Formula & Symmetry & Case & Theory & Result \\
\hline
Li9BaPd3 & C2/m & - & ML-r²SCAN & optical reflectivity R at 633 nm 66.0 % \\
ZrV2Nb & Immm & neutral vanadium vacancy defect, V-rich & ML-r²SCAN & Δμ_tot 2.12 Bohr magnetons \\
Sc4Rh3Pd & R-3m & - & ML-r²SCAN & DOS at the Fermi level 0.578 per eV per atom \\
NdCuIn & P63/mmc & - & ML-r²SCAN & optical reflectivity R at 650 nm 53.3 % \\
Ba2LaZn & Fm-3 & - & ML-r²SCAN & interband imaginary permittivity ε″ at 3 eV 5.30 \\
Y3Cu2Nb & P-3m1 & - & ML-r²SCAN & bare conduction-electron plasma energy Ep 3.06 eV \\
Pa3TeH3S2I3 & R3m & - & ML-r²SCAN+rVV10 & interband imaginary permittivity ε″ at 1.5 eV 1.04 \\
K2S2O8 & P-1 & (001) surface & ML-r²SCAN & estimated surface bandgap Eg 4.64 eV \\